Estimated by a model fitted to DFT

- cubic indium monophosphide (F-43m, no. 216), complex of an O-on-P substitution and a Li-on-In substitution (OP–LiIn): ML-DFT-HSE06 pairing energy (positive means attraction) for neutral defects 2.19 eV
- m-hafnium(IV) oxide, complex of a W-on-Hf substitution and a C-on-O substitution (WHf–CO): estimated DFT-HSE06 pairing energy (positive means attraction) for C_O^{6+} + W_Hf^{2+} → (C_O-W_Hf)^{8+} -2.31 eV
- monoclinic ZrO2 (P21/c), Ca on Zr's site next to P on O's site: ML-estimated DFT-HSE06 pairing energy (positive means attraction) for E_F = E_v + E_g/2 1.51 eV
- alpha-gallium mononitride, complex of an interstitial Ni atom and an interstitial Na atom (Ni_i–Na_i): ML-estimated DFT-HSE06 pairing energy (positive means attraction) for Na_i^{+} + Ni_i^{0} → (Na_i-Ni_i)^{+} 0.18 eV
- diamond cubic elemental silicon, complex of an interstitial Co atom and a substitutional Sb impurity (Co_i–Sb_Si): estimated DFT-HSE06 pairing energy (positive means attraction) for n-type limit, E_F = E_c 0.06 eV
- cubic yttrium sesquioxide, complex of an interstitial Ni atom and a Ta-on-Y substitution (Ni_i–Ta_Y): estimated DFT-HSE06 pairing energy (positive means attraction) for Ta_Y^{0} + Ni_i^{0} → (Ta_Y-Ni_i)^{0} 0.8 eV
- zinc-blende carborundum, complex of an interstitial Ni atom and a F-on-Si substitution (Ni_i–F_Si): ML-DFT-HSE06 pairing energy (positive means attraction) for F_Si^{+} + Ni_i^{+} → (F_Si-Ni_i)^{2+} 1.02 eV
- hexagonal boron nitride, complex of a Si-on-N substitution and a N antisite on the B site (SiN–NB): ML-predicted DFT-HSE06 pairing energy (positive means attraction) for N_B^{0} + Si_N^{0} → (N_B-Si_N)^{0} 4.26 eV
- wurtzite AlN (P63mc), In on Al's site next to Te on N's site: ML-DFT-HSE06 pairing energy (positive means attraction) for p-type limit, E_F = E_v 0.28 eV
- beta-Si3N4 (P63/m), Fe on Si's site next to Na on Si's site: estimated DFT-HSE06 pairing energy (positive means attraction) for Fe_Si^{-} + Na_Si^{2-} → (Fe_Si-Na_Si)^{3-} -0.24 eV
- ordered Hf0.5Zr0.5O2 (Pc, no. 7), complex of a N-on-O substitution and a Be-on-Zr substitution (NO–BeZr), atomically ordered alloy: ML-estimated DFT-HSE06 pairing energy (positive means attraction) for Be_Zr^{2-} + N_O^{3+} → (Be_Zr-N_O)^{+} 3 eV
- germanium-I, complex of an interstitial Na atom and a vacancy (Na_i–V_Ge): surrogate DFT-HSE06 pairing energy (positive means attraction) for p-type limit, E_F = E_v 0.56 eV